Compound & Symmetry & Method & Result \\
\hline
Cl$_4$OSbTl & C2, monoclinic & ML-r2SCAN+rVV10 & width of the widest forbidden frequency range between phonon bands 213 cm^-1 \\
Ag$_3$Br$_2$I & Imm2, orthorhombic & ML-r2SCAN+rVV10 shifted to the HSE06 gap & refractive index along the c axis at 589 nm 2.21 \\
gallium phosphide Ga$_7$P$_{10}$ & R32, rhombohedral & ML-r2SCAN+rVV10 & inverse volume compressibility 66 GPa \\
intermetallic HfCuGaPt$_4$ & P4/mmm, tetragonal & ML-r²SCAN & first (lowest) plasmon energy 15.0 eV \\